ML-r²SCAN predicts that Au2CaSc2Zr (P2/m) has an estimated energy band gap of 0.00 eV. ML-HSE06 predicts that La_Ca in AgBiCa2S4 (Fmm2) (remark: further charges may be stable) has a (0/+) defect level above the top of the valence band of 1.28 eV. an ML model of a dielectric-dependent hybrid+SOC predicts that a KNb0.5Ta0.5O3/Pb0.5Sr0.5ZrO3 heterostructure, pseudomorphic on PrScO3(001) (remark: this method failed a lab check) has a valence band offset Ev(KTa0.5Nb0.5O3) − Ev(Sr0.5Pb0.5ZrO3) of -0.88 eV. ML-r²SCAN predicts that Se at infinite dilution in fcc Ag has an impurity solution energy relative to its pure element of 0.14 eV. ML-r2SCANh gives B13Li3O30Sn3Sr3 (P1) a static εr of 7.4. ML-r²SCAN gives Au3GaMo2(0001) surface (P6_3/mmc) a work function Φ of 4.72 eV. ML-r2SCAN+rVV10 predicts that GaGeTe4(100) surface (Cmc2_1) has a γ_surf of 0.22 J/m2. ML-r2SCAN, quasi-harmonic to first order predicts that ordered Ba0.875Sr0.125Sc3In4 (R-3m) has a mean linear thermal expansion coefficient at 300 K from r2SCAN of 14.4 10⁻⁶/K.